Machine-learning estimates, not calculations

formula & theory & remark & work of separation per unit area [J/m^2] \\
\hline
YRh$_{2}$(110) (Fd$\bar{3}$m) on a Co(10$\bar{1}$0) (P6$_{3}$/mmc) substrate & estimated r2SCAN+rVV10 & - & 3.4 \\
NbTe$_{4}$(100) (P4/mcc) on a TiTe$_{2}$(0001) (P$\bar{3}$m1) substrate & estimated r2SCAN+rVV10 & - & 0.3 \\
NdPt$_{2}$(110) (Fd$\bar{3}$m) on a SrNb$_{2}$O$_{6}$(010) (P2$_{1}$/c) substrate & estimated r2SCAN+rVV10 & this method failed a lab check: work of separation & 1.6 \\
NbP(001) (I4$_{1}$md) on an AuSn(10$\bar{1}$0) (P6$_{3}$/mmc) substrate & estimated r2SCAN+rVV10 & - & 2.9 \\
ZnWO$_{4}$(110) (P2/c) on a Bi$_{2}$O$_{2}$Te(101) (I4/mmm) substrate & estimated r2SCAN+rVV10 & - & 0.8 \\
LaPb$_{3}$(100) (Pm$\bar{3}$m) on a SrY$_{2}$O$_{4}$(001) (Pnma) substrate & estimated r2SCAN+rVV10 & this method failed a lab check: work of separation & 1.1 \\
CrB$_{4}$(001) (Pnnm) on an AlP(110) (F$\bar{4}$3m) substrate & estimated r2SCAN+rVV10 & this method failed a lab check: work of separation & 2.1 \\
LiTl(110) (Pm$\bar{3}$m) on an AlGaAs$_{2}$(112) (P$\bar{4}$m2) [zincblende (110)] substrate & estimated r2SCAN+rVV10 & this method failed a lab check: work of separation & 0.9 \\